{"compound": "LaAlxY1−xO3 (x = 0.25)/KTaxNb1−xO3 (x = 0.25) heterojunction (substrate: BaSnO3(001))", "method": "an ML model of a dielectric-dependent hybrid with spin–orbit coupling", "remark": "this method failed a lab check", "hole barrier from the first layer into the second [eV]": -0.30}